Compound	Symmetry	Method	Drude plasma frequency [eV]
YRh4Pd6	I-42m	ML-DFT-r2SCAN	3.56